ML-r2SCAN meta-GGA predicts that Pb2GdAl3O8 in Pn-3m (at 300 K) has a CV of 2.0 MJ/(m³ K).
ML-r2SCAN+U gives RuCrF6 in R-3 (at 300 K) a CV of 2.8 MJ/(m³ K).
ML-r2SCAN meta-GGA gives CaPdO2 in C2/m (at 300 K) a CV of 2.5 MJ/(m³ K).
ML-r2SCAN meta-GGA predicts that LaY15O24 in C2 (at 300 K) has a CV of 2.2 MJ/(m³ K).
ML-r2SCAN meta-GGA gives Bi2ScInO6 in R3 (at 300 K) a CV of 2.4 MJ/(m³ K).
ML-r2SCAN meta-GGA gives BaNi2S3 in P41212 (at 300 K) a CV of 1.7 MJ/(m³ K).
ML-r2SCAN meta-GGA gives AgMnAsO4 in I-4 (at 300 K) a CV of 2.1 MJ/(m³ K).
ML-r2SCAN meta-GGA predicts that TiBiO4 in P2/c (at 300 K) has a CV of 2.7 MJ/(m³ K).
ML-r2SCAN meta-GGA gives SrMnTeO6 in P312 (at 300 K) a CV of 2.2 MJ/(m³ K).
ML-r2SCAN+rVV10 gives Na2WS4 in Pnma (at 300 K) a CV of 1.5 MJ/(m³ K).
ML-r2SCAN meta-GGA gives Ga3AlP4 in P-43m (at 300 K) a CV of 1.8 MJ/(m³ K).
ML-r2SCAN meta-GGA predicts that La2PtO5 in P2_1/c (at 300 K) has a CV of 2.3 MJ/(m³ K).
ML-r2SCAN meta-GGA predicts that SrAl2S4 in Cccm (at 300 K) has a CV of 1.5 MJ/(m³ K).
ML-r2SCAN meta-GGA gives Bi3ScO6 in Ia-3 (at 300 K) a CV of 2.2 MJ/(m³ K).
ML-r2SCAN meta-GGA predicts that M'-type TbTaO4 (at 300 K) has a CV of 2.6 MJ/(m³ K).
ML-r2SCAN+rVV10 gives La4Tl4TeSe7 in R-3m (at 300 K) a CV of 1.3 MJ/(m³ K).
ML-r2SCAN+rVV10 gives PbBr in P4_2/ncm (at 300 K) a CV of 1.2 MJ/(m³ K).
ML-r2SCAN+rVV10 predicts that BaMgIn4Si2As8 in Pmma (at 300 K) has a CV of 1.5 MJ/(m³ K).
ML-r2SCAN meta-GGA gives InAsO4 in Pc (at 300 K) a CV of 2.2 MJ/(m³ K).
ML-r2SCAN+U gives NaCoBr3 in Cmcm (at 300 K) a CV of 1.6 MJ/(m³ K).
ML-r2SCAN meta-GGA predicts that NaLi7Tc8O32 in C2/c (at 300 K) has a CV of 2.2 MJ/(m³ K).
ML-r2SCAN+rVV10 predicts that Ba2HgBr2 in P-3m1 (at 300 K) has a CV of 1.0 MJ/(m³ K).
ML-r2SCAN meta-GGA gives Mg4TiN4 in P-1 (at 300 K) a CV of 2.6 MJ/(m³ K).
ML-r2SCAN+U predicts that In2UO6 in P-31m (at 300 K) has a CV of 2.5 MJ/(m³ K).
ML-r2SCAN+rVV10 predicts that KAuUSe3 in Cmcm (at 300 K) has a CV of 1.5 MJ/(m³ K).
ML-r2SCAN meta-GGA predicts that CaLaZnNbO6 in P1 (at 300 K) has a CV of 2.7 MJ/(m³ K).
ML-r2SCAN+rVV10 gives SrGeAs2 in I-42d (at 300 K) a CV of 1.5 MJ/(m³ K).
ML-r2SCAN meta-GGA predicts that Lu3ScO6 in Cmc2_1 (at 300 K) has a CV of 2.6 MJ/(m³ K).
ML-r2SCAN+U gives SrMn3(As2O7)2 in P2_1/c (at 300 K) a CV of 2.3 MJ/(m³ K).
ML-r2SCAN meta-GGA predicts that Na2BaV4O12 in P4/nbm (at 300 K) has a CV of 2.1 MJ/(m³ K).
ML-r2SCAN meta-GGA predicts that KEuTi2PdO7 in C2/m (at 300 K) has a CV of 2.5 MJ/(m³ K).
ML-r2SCAN+U predicts that La2MnGaO6 in P2_1/c (at 300 K) has a CV of 2.8 MJ/(m³ K).